## Ta4Th3Zn in C2/m, #12
ML-r2SCAN results
plasmonic quality −ε1/ε2 at 633 nm: 0.33

## Ni3Sn4(100) [C2/m]/CuInSe2(110) [I-42d]
ML-r2SCAN+rVV10 results
interface dipole: -0.55 eV

## AlBaIn5 in P4/mmm, #123
ML-r2SCAN results
highest plasma frequency: 6.11 eV

## Fe4Pd in I4/m, #87
ML-r2SCAN results
size of the spin polarisation at Fermi level: 55.3 %